# Properties predicted by machine learning for possibly hypothetical materials

Calculations on HoCoC2(100) surface (Amm2) with ML-RPBE yield an adsorption energy of CH3 by RPBE of 0.11 eV.
Calculations on RuLa2Zn2 (P63/mmc) with ML-DFT-r2SCAN yield a plasma frequency of 3.03 eV.
With ML-DFT-HSE06, we obtain for lutetium orthoniobate(11-1) surface (P2/c) (from the bulk band edges) an ionization potential of 8.28 eV.
With ML-DFT-r2SCAN, we obtain for Ca4TiN4 (P-1) a hole mass of 2.50 m_e.
With ML-DFT-r2SCAN, we obtain for a-ZrO2 covered by PdSn (remark: a learned potential made the glass) a unrelaxed work of separation of 0.44 J/m².
With ML-DFT-HSE06, we obtain for glassy Si0.53Ti0.34La0.13Ox (remark: a learned potential made the glass) an estimated gap with tail states of 4.64 eV.
With ML-r²SCAN+rVV10, we obtain for the Y_Li + Li_Y antisite pair in Li6PrYSe6 (P1) (charge: 0) an energy to exchange two nearby atoms of 1.30 eV.
Calculations on In35N36H3 (P3m1) with ML-DFT-r2SCAN yield a bulk modulus of 132 GPa.